Estimated by a model fitted to DFT

Crystal  Space group  Case  Functional  Result
monoclinic HfO₂  No. 14  scandium–nitrogen complex (Sc_Hf–Nᵢ)  ML-predicted HSE06  pairing energy for Sc_Hf[−1] + Nᵢ[−3] ⇌ (Sc_Hf–Nᵢ)[−4] (> 0 is attractive) -0.44 eV
α-quartz SiO2  P3221  Fe on Si's site next to interstitial Be  ML-predicted HSE06  pairing energy for E_F at midgap (> 0 is attractive) 2.96 eV